Neural-network predictions for known or invented materials:

[an ML model of the study of a defect (r2SCAN, against HSE06's band edges)] LaVO4 (I41/amd), manganese-on-vanadium substitution (remark: further charges may be stable): defect's formation energy in mid-gap, under the growth that favours it = 0.55 eV
[ML-HSE] Ge2SiO6 (C2/c), hydrogen-on-oxygen substitution (remark: further charges may be stable): transition level above valence band (+1/0) = 3.74 eV